* amorphous SiO2/HfO2 with an oxide layer of 75% Na and 25% Sn: ML-r2SCAN meta-GGA (remark: a learned potential made the glass; this method failed a lab check; the HfO2 is largely crystalline) threshold shift -1.262 V
* amorphous SiO₂/HfO₂ stack with an oxide layer whose cations are 50% magnesium and 50% promethium: ML-r2SCAN meta-GGA (remark: a learned potential made the glass; this method failed a lab check; the HfO2 is largely crystalline) threshold shift -0.460 V
* amorphous SiO₂/HfO₂ stack with an oxide layer whose cations are 75% lanthanum and 25% scandium: ML-r2SCAN meta-GGA (remark: a learned potential made the glass; this method failed a lab check; the HfO2 is largely crystalline) threshold shift -0.540 V
* a-SiO₂/CsO_x/a-HfO₂ (3.6×10¹⁴ Cs atoms/cm² in the interlayer): ML-r2SCAN meta-GGA (remark: a learned potential made the glass; this method failed a lab check; the HfO2 is largely crystalline) threshold shift -2.185 V
* amorphous SiO2/HfO2 with an oxide layer of 75% Pa and 25% Sn: ML-r2SCAN meta-GGA (remark: a learned potential made the glass; this method failed a lab check; the HfO2 is largely crystalline) threshold shift -0.227 V
* amorphous SiO₂/HfO₂ stack with an oxide layer whose cations are 50% dysprosium and 50% tantalum: ML-r2SCAN meta-GGA (remark: a learned potential made the glass; this method failed a lab check; the HfO2 is largely crystalline) threshold shift -0.175 V
* amorphous SiO₂/HfO₂ stack with an oxide layer whose cations are 50% phosphorus and 50% scandium: ML-r2SCAN meta-GGA (remark: a learned potential made the glass; this method failed a lab check; the HfO2 is largely crystalline) threshold shift -0.279 V
* amorphous SiO2/HfO2 with an oxide layer of 50% Ca and 50% Pr: ML-r2SCAN meta-GGA (remark: a learned potential made the glass; this method failed a lab check; the HfO2 is largely crystalline) threshold shift -0.777 V
* amorphous SiO₂/HfO₂ stack with an oxide layer whose cations are 75% germanium and 25% zirconium: ML-r2SCAN meta-GGA (remark: a learned potential made the glass; this method failed a lab check; the HfO2 is largely crystalline) threshold shift -0.076 V
* amorphous SiO₂/HfO₂ stack with an oxide layer whose cations are 75% beryllium and 25% lithium: ML-r2SCAN meta-GGA (remark: a learned potential made the glass; this method failed a lab check; the HfO2 is largely crystalline) threshold shift -0.226 V
* amorphous SiO₂/HfO₂ stack with an oxide layer whose cations are 50% gallium and 50% cerium: ML-r2SCAN meta-GGA (remark: a learned potential made the glass; this method failed a lab check; the HfO2 is largely crystalline) threshold shift -0.281 V
* amorphous SiO₂/HfO₂ stack with an oxide layer whose cations are 75% titanium and 25% lanthanum: ML-r2SCAN meta-GGA (remark: a learned potential made the glass; this method failed a lab check; the HfO2 is largely crystalline) threshold shift -0.219 V
* amorphous SiO₂/HfO₂ stack with an oxide layer whose cations are 50% polonium and 50% yttrium: ML-r2SCAN meta-GGA (remark: a learned potential made the glass; this method failed a lab check; the HfO2 is largely crystalline) threshold shift -0.736 V
* amorphous SiO₂/HfO₂ stack with an oxide layer whose cations are 50% rubidium and 50% phosphorus: ML-r2SCAN meta-GGA (remark: a learned potential made the glass; this method failed a lab check; the HfO2 is largely crystalline) threshold shift -1.205 V
* amorphous SiO₂/HfO₂ stack with an oxide layer whose cations are 75% magnesium and 25% yttrium: ML-r2SCAN meta-GGA (remark: a learned potential made the glass; this method failed a lab check; the HfO2 is largely crystalline) threshold shift -0.366 V
* amorphous SiO₂/HfO₂ stack with an oxide layer whose cations are 50% boron and 50% beryllium: ML-r2SCAN meta-GGA (remark: a learned potential made the glass; this method failed a lab check; the HfO2 is largely crystalline) threshold shift 0.005 V